According to ML-r2SCAN+rVV10, a film of NaYS2(10-14) on cubic GeTe(100) (remark: this method failed a lab check) has a W_sep of 0.55 J/m2.